{"compound": "strontium orthotellurate", "space_group": "#14", "method": "ML-r2SCAN+U shifted to the HSE06 gap", "photon energy at which the direct absorption coefficient reaches 10 μm⁻¹ [eV]": 6.14}